Surrogate-model predictions

At the surrogate r²SCAN+rVV10 level, cubic V3Ge(110)/cubic PtSn2(110) shows a work of separation of 3.2 J/m².